Properties predicted by machine learning.

formula; theory; remark; ideal work of separation with unrelaxed surfaces [J/m²]
Ti3Mg/a-SiO2; ML-r²SCAN; a learned potential made the glass; 1.9
MoZn/a-HfO2; ML-r²SCAN; a learned potential made the glass; 1.2
crystalline Tc3ZrC4 on amorphous ZrO2; ML-r²SCAN; a learned potential made the glass; 2.1
largely disordered IrLu on amorphous Al2O3 with 7 O/nm² between them; ML-r²SCAN; a learned potential made the glass; 3.6
crystalline MoZrC2/a-Al2O3; ML-r²SCAN; a learned potential made the glass; 1.3
crystalline Pt3ZrC4 on amorphous Al2O3; ML-r²SCAN; a learned potential made the glass; 1.6
Mn3Co/a-Al2O3; ML-r²SCAN; a learned potential made the glass; 2.1
crystalline Ru3Pd/a-HfSiO4, with 7 O/nm² at the interface; ML-r²SCAN; a learned potential made the glass; 0.9
AlCo/a-HfSiO4; ML-r²SCAN; a learned potential made the glass; 1.2
Cu3Hf/a-SiO2; ML-r²SCAN; a learned potential made the glass; 1.0
Pd3Co on amorphous Al2O3; ML-r²SCAN; a learned potential made the glass; 1.2
AlHf/a-ZrO2; ML-r²SCAN; a learned potential made the glass; 3.2
AlNb/a-HfO2; ML-r²SCAN; a learned potential made the glass; 2.2
Be3Mo/a-ZrO2; ML-r²SCAN; a learned potential made the glass; 3.3
Au3Tl/a-Al2O3, with 4.5 O/nm² at the interface; ML-r²SCAN; a learned potential made the glass; 2.1
Au3Nb/a-HfO2; ML-r²SCAN; a learned potential made the glass; 0.9
crystalline Pt3W on amorphous HfO2; ML-r²SCAN; a learned potential made the glass; 2.4
Sn3W/a-HfO2; ML-r²SCAN; a learned potential made the glass; 0.5
crystalline TaNi/a-ZrO2, with 4.5 O/nm² at the interface; ML-r²SCAN; a learned potential made the glass; 3.6
Ti3Pd/a-HfO2; ML-r²SCAN; a learned potential made the glass; 3.7
crystalline Zr3ScN4/a-HfSiO4; ML-r²SCAN; a learned potential made the glass; 1.4
crystalline NiOs/a-Al2O3; ML-r²SCAN; a learned potential made the glass; 1.5
La3Tl on amorphous Al2O3; ML-r²SCAN; a learned potential made the glass; 2.8
crystalline Hf3Cr/a-Al2O3, with 2 O/nm² at the interface; ML-r²SCAN; a learned potential made the glass; 3.5